Surrogate-model predictions

monoclinic HfO2, Ba substituting for Hf next to an extra, interstitial Co atom | ML-estimated HSE06 (remark: shallow levels aren't counted) | -1/-2 charge-state transition energy above the VBM 4.52 eV
4H-SiC (P63mc), nearest-neighbour configuration of a single B atom replacing Si and the Sn_Si substitutional defect | ML-HSE06 (remark: shallow levels aren't counted) | 0/-1 level relative to the VBM 0.4 eV